Approximate values from a learned model:

formula  method  unrelaxed work of separation [J/m²]
ML SnO on a ZrSiS electrode  ML-r²SCAN+rVV10  0.26
ML WS2 on a graphite electrode  ML-r²SCAN+rVV10  0.34
ML SnS2 on a ZrSiSe electrode  ML-r²SCAN+rVV10  0.23
ML MoS2 on an In(101) electrode  ML-r²SCAN+rVV10  0.46
ML GeS on a Pd(100) electrode  ML-r²SCAN+rVV10  2.96
ML MoSi2N4 on a Fe(110) electrode  ML-r²SCAN+rVV10  0.44
ML TiS3 on an Ir(111) electrode  ML-r²SCAN+rVV10  2.11
monolayer GaSe on V(110)  ML-r²SCAN+rVV10  3.68